Estimated by a model fitted to DFT

ML-predicted r²SCAN+rVV10 run on KAuO2(001) [Pmmm]/ThCu2P2(0001) [P-3m1] interface finished: W_sep = 0.39 J m⁻²
ML-predicted r²SCAN+rVV10 run on P43212 Cu2S(101) on Pnnm InS(100) finished: W_sep = 0.79 J m⁻²
ML-predicted r²SCAN+rVV10 run on Co(0001) [P63/mmc]/CuBSe2(110) [I-42d] interface (remark: this method failed a lab check: work of separation) finished: W_sep = 1.75 J m⁻²
ML-predicted r²SCAN+rVV10 run on interface between Bi(0001) and TiC(001) (rock salt structure) (remark: this method has passed no lab check, and failed one on pairs that react) finished: W_sep = 0.64 J m⁻²